* non-crystalline In₂O₃–Ga₂O₃–ZnO (62.2 mol% In₂O₃, 18 mol% Ga₂O₃, 19.8 mol% ZnO): ML-r²SCAN+rVV10 (remark: a learned potential made the glass) ρ 6.49 g/cm3